Task: estimate the ML-r2SCAN+rVV10 result for rhombohedral KIrS₂ (space group R3̄m).
Answer: formation energy -0.86 eV per atom

Q: What does ML-r²SCAN give for cubic LaY₇N₈ (space group Fm3̄m)?
A: The formation energy is -1.89 eV per atom.

Q: What does ML-r²SCAN give for Ba3In3MoBr11Cl2 (space group P63/m)?
A: The formation energy is -1.63 eV per atom.

Q: What does ML-r²SCAN give for tetragonal Ra₃SrZr₄O₁₂ (space group P4₂/nmc)?
A: The formation energy is -3.55 eV per atom.

Task: estimate the ML-r²SCAN result for orthorhombic YbIrSb (space group Pnma).
Answer: formation energy -0.90 eV per atom

Task: estimate the ML-r2SCAN+rVV10 result for tetragonal sodium borohydride (NaBH₄) (space group P4₂/nmc).
Answer: formation energy -0.37 eV per atom

Q: What does ML-r²SCAN give for CaBeF4 (space group I41/a)?
A: The formation energy is -3.83 eV per atom.

Q: What does ML-r²SCAN give for K3Sr2NpS6 (space group C2/m)?
A: The formation energy is -1.89 eV per atom.

Task: estimate the ML-r2SCAN+rVV10 result for BaPd3Bi (space group Imma).
Answer: formation energy -0.52 eV per atom

Task: estimate the ML-r2SCAN+U result for rhombohedral CoSnF₆ (space group R3̄).
Answer: formation energy -2.62 eV per atom

Q: What does ML-r²SCAN give for monoclinic Zr₂Cr₃Mn (space group C2/m)?
A: The formation energy is 0.04 eV per atom.

Task: estimate the ML-r²SCAN result for cubic AlMoCo₂ (space group Fm3̄m).
Answer: formation energy -0.19 eV per atom